Estimates, from a fitted model

Columns: ML-estimated bandgap [electron volts]; ML-estimated volume per atom [Å³]; ML-estimated Debye temperature [kelvin]; ML-estimated linear thermal expansion coefficient [10⁻⁶ K⁻¹]
Cd<sub>3</sub>BO<sub>3</sub>P 2.06 16.20 283 9.8
Ba<sub>2</sub>CoAg<sub>2</sub>Te<sub>2</sub>O<sub>2</sub> 1.29 21.7 183 16.8
AlS<sub>0.7</sub>Te<sub>0.3</sub> (Fm-3m, #225) 2.00 21.1 300 16.0
MoSe<sub>1.79</sub>Te<sub>0.21</sub> 1.43 20.6 253 9.2
Zn<sub>0.93</sub>Mn<sub>0.07</sub>S 3.51 19.88 332 6.9
K<sub>2</sub>PtI<sub>6</sub>O<sub>18</sub> 2.41 15.58 221 29.5
Ba0.8Ca0.2Be2N2 2.58 12.95 490 9.4
Ga<sub>0.2</sub>In<sub>0.8</sub>P 1.62 24.3 323 5.3